Q: What does ML-r2SCAN+rVV10 give for a trigonal HgSe(0001) slab (P3121)?
A: The VBM depth below vacuum is 5.64 eV.

Q: What does ML-r2SCAN+rVV10 give for the (100) surface of C5H5N3O3 (C2/c)?
A: The VBM depth below vacuum is 5.87 eV.

Task: estimate the ML-r²SCAN result for a tetragonal PdBe2Se2S(116) slab (P-4m2).
Answer: VBM depth below vacuum 5.79 eV

Q: What does ML-r2SCAN+rVV10 give for an orthorhombic Hg2MgTeSe2(100) slab (Cmc21)?
A: The VBM depth below vacuum is 5.82 eV.

Task: estimate the ML-r²SCAN result for a monoclinic Ga32O47Te(100) slab (C2).
Answer: VBM depth below vacuum 5.85 eV

Task: estimate the ML-r²SCAN result for a trigonal VGd3Li12O14(0001) slab (P3m1).
Answer: VBM depth below vacuum 4.14 eV

Q: What does ML-r2SCAN+rVV10 give for an orthorhombic ZnLaKTe3(010) slab (Cmcm)?
A: The VBM depth below vacuum is 3.85 eV.

Task: estimate the ML-r2SCAN+U result for an orthorhombic FeBi2SbO7(010) slab (Imma).
Answer: VBM depth below vacuum 5.47 eV

Q: What does ML-r2SCAN+rVV10 give for the (101) surface of KCl3 (Pnma)?
A: The VBM depth below vacuum is 6.74 eV.

Q: What does ML-r²SCAN give for the (100) surface of KNbO2(CrO4)·H2O (P21/c)?
A: The VBM depth below vacuum is 6.77 eV.

Q: What does ML-r2SCAN+rVV10 give for an orthorhombic Sc2Ac2PbS7(110) slab (Cmc21)?
A: The VBM depth below vacuum is 5.61 eV.

Q: What does ML-r2SCAN+rVV10 give for a monoclinic AcCeRb2Te4(001) slab (P2/m)?
A: The VBM depth below vacuum is 2.00 eV.